Estimates, from a fitted model

For each compound: ML-estimated band-gap energy [eV]; ML-estimated Debye temperature Θ_D [kelvin]; ML-estimated bulk modulus B [GPa]
NbCl₀.₉Br₂.₁O is 2.3 170 16.7
RbPPbS₃.₉₆Te₀.₀₄ (P2₁2₁2₁) is 2.5 170 18.2
GaInZnTe₄ (I4̄) is 1.6 200 32.9
Si₃N₃.₂Ga₀.₈ is 4.0 740 151
Rb4Ti2Ga2Ag4S11 is 1.8 220 30.1
SnNiSe₂S₆ is 1.3 240 27.2
SrHgSiSe4 is 2.6 190 38.0
AlEu₁₅Ge₆Sb₁₉ is 0.46 190 40.9
AgAl₂RbGeS₆ is 3.2 240 28.1
Ba3Bi2TeS9 (P-3c1) is 1.5 210 34.8
Ag₀.₈₅F₀.₁₅Cl is 2.1 150 35.1
Sn₃P₂Se₈ is 1.7 160 23.0
Sn₃AsO₄F₃ is 3.4 230 24.7
PrK₂O₃ is 3.6 310 55
BaMnGeO5 is 2.3 390 93
Mo₀.₁₅Si₀.₈₅S₂ is 2.2 260 18.9
Ir₂Cu₃O₇F₂ is 0.61 320 130
Hg₀.₄₇Mn₀.₅₃Ga₂Se₄ is 2.1 210 41.9
ReNbO₄ is 1.0 490 229
Rb₀.₉K₀.₁OH is 5.0 220 21.7
Na₂Hg₃Ge₂RuSe₁₀ is 1.8 160 29.6
Mo₂BiEuO₉ is 3.1 310 75
MnS₀.₇₅Te₀.₂₅ is 2.6 240 49.7
MnTe₀.₉₉Se₀.₀₁ is 1.6 190 37.6